Surrogate-model predictions

estimated HSE06 predicts that the fluorine–fluorine complex (F_i–F_O) in ordered Hf0.5Zr0.5O2 (#7) (long-range-ordered alloy) has an Eb (isolated defects minus complex) for F_O• + F_i• -> (F_O–F_i)•• of 0.05 eV. ML-estimated HSE06 predicts that the copper–nickel complex (Cu_i–Ni_Al) in alpha-Al2O3 has an Eb (isolated defects minus complex) for n-type limit, EF = Ec of 1.03 eV. surrogate HSE06 predicts that the selenium–sodium complex (SeN–NaAl) in wurtzite AlN has an Eb (isolated defects minus complex) for neutral defects of 5.42 eV. ML-estimated HSE06 predicts that the manganese–magnesium complex (MnGa–MgGa) in β-Ga2O3 has an Eb (isolated defects minus complex) for Mg_Ga′ + Mn_Ga′ -> (Mg_Ga–Mn_Ga)′′ of -0.47 eV. ML-predicted HSE06 predicts that the oxygen–calcium complex (O_i–Ca_In) in bixbyite In2O3 (#206) has an Eb (isolated defects minus complex) for Ca_In′ + O_i× -> (Ca_In–O_i)′ of 0.46 eV. estimated HSE06 gives the tungsten–gallium complex (WSi–GaSi) in 4H-SiC an Eb (isolated defects minus complex) for neutral defects of 2.3 eV. ML-HSE06 gives the palladium–aluminum complex (PdSi–AlSi) in diamond cubic Si (#227) an Eb (isolated defects minus complex) for p-type limit, EF = Ev of 1.25 eV. estimated HSE06 gives the magnesium–magnesium complex (MgSi–MgHf) in hafnon (HfSiO4) an Eb (isolated defects minus complex) for Mg_Hf′ + Mg_Si× -> (Mg_Hf–Mg_Si)′ of 1.41 eV. surrogate HSE06 gives B on Si's site next to interstitial Cu in α-quartz SiO2 (P3221) an Eb (isolated defects minus complex) for n-type limit, EF = Ec of -0.35 eV. estimated HSE06 predicts that the indium–copper complex (InHf–CuHf) in monoclinic HfO2 (#14) has an Eb (isolated defects minus complex) for Cu_Hf′ + In_Hf′ -> (Cu_Hf–In_Hf)′′ of 0.18 eV. ML-estimated HSE06 gives the nitrogen–yttrium complex (N_i–Y_Ga) in wurtzite GaN an Eb (isolated defects minus complex) for Y_Ga× + N_i× -> (Y_Ga–N_i)× of 0.32 eV. surrogate HSE06 predicts that the vacancy–niobium complex (VC–NbC) in diamond (C) has an Eb (isolated defects minus complex) for Nb_C× + V_C′ -> (Nb_C–V_C)′ of 10.05 eV. ML-estimated HSE06 predicts that Be on Zn's site next to Te on O's site in wurtzite ZnO (P63mc) has an Eb (isolated defects minus complex) for Be_Zn× + Te_O•• -> (Be_Zn–Te_O)•• of 1.13 eV. ML-HSE06 predicts that the fluorine–carbon complex (FO–CO) in anatase TiO2 (#141) has an Eb (isolated defects minus complex) for C_O• + F_O• -> (C_O–F_O)•• of 0.08 eV. ML-predicted HSE06 predicts that the tellurium–aluminum complex (TeS–AlW) in 2H-WS2 has an Eb (isolated defects minus complex) for Al_W′ + Te_S× -> (Al_W–Te_S)′ of 0.27 eV. estimated HSE06 gives the silicon–gallium complex (SiCu–GaO) in cuprite Cu2O an Eb (isolated defects minus complex) for p-type limit, EF = Ev of 0.29 eV. ML-estimated HSE06 gives the vacancy–lutetium complex (VGa–LuGa) in zinc blende GaSb (#216) an Eb (isolated defects minus complex) for neutral defects of 0.37 eV. estimated HSE06 gives the chlorine–hafnium complex (Cl_i–Hf_Ce) in ceria (CeO2) an Eb (isolated defects minus complex) for EF = Ev + Eg/2 of 0.58 eV. ML-HSE06 predicts that Hf on Zn's site next to Hf on Zn's site in zinc-blende ZnS (F-43m) has an Eb (isolated defects minus complex) for p-type limit, EF = Ev of -1.61 eV.